Crystal & Symmetry & Case & Theory & Remark & Result \\
\hline
CuAu(101)/rutile-structured OsO₂(101) & - & - & ML-r²SCAN+rVV10 & this method failed a lab check & interfacial cleavage energy 1.58 J m-2 \\
C₁₈H₃₃N₃O₅ & P1 & - & ML-r²SCAN+rVV10 & - & CBM effective mass 8.3 m₀ \\
Ni(001)/paratellurite-structured TeO₂(101) & - & - & ML-r²SCAN+rVV10 & this method failed a lab check & interfacial cleavage energy 1.49 J m-2 \\
GaAl3O6 & R3 & interstitial H & an ML model of the study of a defect (r²SCAN, against HSE06's band edges) & further charges may be stable & formation energy of the defect with the Fermi level at mid-gap, under growth conditions that favour it 1.66 eV \\
LiZnP(110) on a K₂MgH₄(001) substrate & - & - & ML-r²SCAN+rVV10 & this method failed a lab check & work of separation (WoS) 0.48 J m-2 \\
RbAgCl₂ (rubidium silver chloride) & Cmcm & - & ML-r²SCAN and r²SCAN+rVV10 & - & static dielectric constant κ 7.2 \\
a-SrZrSe (atomic ratio Sr:Zr:Se = 46:6:48) & - & - & ML-r2SCAN meta-GGA & a learned potential made the glass & DC dielectric constant 14.7 \\
Yb₃Si₅(101̄0)/WO₃(001) Schottky contact & - & - & ML-r²SCAN+rVV10 with HSE06 band edges & this method failed a lab check & electron Schottky barrier -0.84 eV \\